Estimates, from a fitted model

For each compound: ML-estimated enthalpy of formation ΔH_f [eV/at.]; ML-estimated Knoop hardness [GPa]; ML-estimated highest phonon frequency [cm⁻¹]; ML-estimated shear modulus [GPa]
tetragonal Sr₃BN₃ (P4/mmm, no. 123) is -1.04 4.2 1716 24.3
GeN is -0.18 6.3 772 60
LiNdF₄ is -4.04 2.5 446 34.2
cubic Rb₃EuCl₆ (Fm3̄m, no. 225) is -2.34 0.8 254 7.3
TeBr₃ is -0.41 0.67 230 6.1
cubic Yb₁₅Si₄ (I4̄3d, no. 220) is -0.36 1.3 195 18.2
SrSi₅ is -0.20 6.3 453 46.8
Ta₂Fe₃Ge is -0.27 14 344 107
BaH₈Cl₂O₄ is -1.42 0.64 3224 10.9
HfAg₂Te₃ is -0.53 1.3 179 16.6
K5Si3 is -0.12 1.3 367 8.2
KSmTe₂ is -1.60 1.2 146 17.6
SrScBr₅ is -2.13 0.9 260 9.2
beryllium ferrite is -2.08 11 834 82
Fe₃Ir is -0.07 3.6 275 79
Ca₃As is -0.81 1.7 208 20.4